# Neural-network predictions for known or invented materials (not simulated directly)

When AgCu2F8 (space group No. 14) is calculated with ML-PBEsol+U, the high-frequency dielectric constant ε∞ is 4.02.
We ran ML-r2SCAN and r2SCAN+rVV10 on Cu2BeGeTe4 (space group No. 82) and found that its high-frequency dielectric constant ε∞ is 13.7.
When the RhZn4(100) surface (space group No. 87) is calculated with ML-DFT (r2SCAN), the vacuum work function is 4.14 eV.
When ruthenium aluminide (110) on top of B-terminated tantalum diboride (0001) (aluminium diboride structure) is calculated with ML-r2SCAN+rVV10 (remark: this method failed a lab check), the W_sep is 4.11 J m⁻².
When ruthenium aluminide (110) on top of tellurium dioxide (100) (paratellurite structure) is calculated with ML-r2SCAN+rVV10 with HSE06 band edges, the Schottky barrier to the conduction band is 1.98 eV.
We ran ML-r2SCAN with HSE06 band edges on Si(Ga) in Ag2GaBSe4 (space group No. 82) (at the allowed chemical potentials that minimize its formation energy) (remark: further charges may be stable) and found that its energy of defect formation with the Fermi level at the gap centre is 0.93 eV.
We ran ML-DFT (r2SCAN) on Sr2SnWO6 (space group No. 14) and found that its effective mass of holes is 1.46 m_e.
When TlAuUSe3 (space group No. 63) is calculated with ML-DFT (r2SCAN), the estimated bandgap energy is 0.42 eV.
We ran ML-r2SCAN+rVV10 on cubic ruthenium diselenide (100) grown on rhombohedral strontium cyanamide (01-12) (remark: this method failed a lab check) and found that its W_sep is 0.63 J m⁻².
We ran ML-r2SCAN with HSE06 band edges on the cadmium telluride (001)–Mg2Er interface (remark: this method failed a lab check; 4f levels left out) and found that its Schottky barrier to the conduction band is 0.06 eV.
We ran ML-DFT (r2SCAN) on the Nb2SiTe4(011) surface (space group No. 2) and found that its valence band maximum below the vacuum level is 4.74 eV.
We ran ML-RPBE on the La6Rh2O(010) surface (space group No. 14) and found that its energy of nitrogen adsorption with the revised Perdew–Burke–Ernzerhof (RPBE) functional is -1.95 eV.